Approximate values from a learned model (not first-principles results)

With ML-DFT-r2SCAN, we obtain for SrRhGe (Pnma) a resistivity–mean free path product along the worst axis of 40.4 ×10⁻¹⁶ Ω m².
Calculations on triclinic Na$_2$Cu$_2$Ti$_4$O$_{11}$ (P$\bar{1}$, triclinic) with ML-DFT-r2SCAN yield a highest Γ-point LO phonon wavenumber of 882 1/cm.